Output of a DFT surrogate (not first-principles results):

ML-r²SCAN+rVV10 gives Co2Zn [P-3m1, #164] a formation energy per atom of 0.01 eV atom⁻¹. ML-r²SCAN+rVV10 gives Pu17H18Sb2S2 [P21/c] a formation energy per atom of -0.73 eV atom⁻¹. ML-DFT-r2SCAN predicts that NaSr4SiS4 [I-4] has a formation energy per atom of -1.89 eV atom⁻¹. ML-DFT-r2SCAN predicts that Mg2Al3Sn3Ir3Rh [F-43m, #216] has a formation energy per atom of -0.58 eV atom⁻¹.